Surrogate-model predictions

{"compound": "P63/mmc Ru2B3(10-10) on R-3m PtCoO2(11-20)", "method": "ML-predicted r²SCAN+rVV10", "work of separation [J/m²]": 3.03}
{"compound": "Ba2PCl(0001) with a BaI2(001) overlayer", "method": "ML-predicted r²SCAN+rVV10", "work of separation [J/m²]": 0.38}